Cu2CdGeS4 [I-42m], (110) surface, from the bulk band edges / ML-HSE06 hybrid DFT / ionization potential 6.1 eV
(110)-oriented monoclinic MgMoO$_{4}$ surface [C2/m, No. 12], from the bulk band edges / ML-HSE06 hybrid DFT / ionization potential 8.0 eV
(115)-oriented orthorhombic Li$_{3}$Nb$_{4}$AgGe$_{4}$O$_{20}$ surface [Amm2, No. 38], from the bulk band edges / ML-r2SCAN meta-GGA / ionization potential 6.9 eV
(10$\bar{1}$1)-oriented rhombohedral SrNd$_{2}$Al$_{2}$O$_{7}$ surface [R3, No. 146], from the bulk band edges / ML-HSE06 hybrid DFT (remark: 4f levels left out) / ionization potential 6.3 eV
(010)-oriented monoclinic Ba$_{2}$ZnO$_{3}$ surface [C2/c, No. 15], from the bulk band edges / ML-r²SCAN+U / ionization potential 3.1 eV
(11$\bar{2}$2)-oriented hexagonal NaHg$_{2}$O$_{2}$Cl surface [P6$_{2}$22, No. 180], from the bulk band edges / ML-HSE06 hybrid DFT / ionization potential 6.8 eV
(001)-oriented monoclinic CsTb$_{5}$S$_{8}$ surface [C2/m, No. 12], from the bulk band edges / ML-r2SCAN meta-GGA (remark: 4f levels left out) / ionization potential 4.5 eV
(331)-oriented cubic CaSn$_{3}$Se$_{4}$ surface [Fm$\bar{3}$m, No. 225], from the bulk band edges / ML-HSE06 hybrid DFT / ionization potential 3.8 eV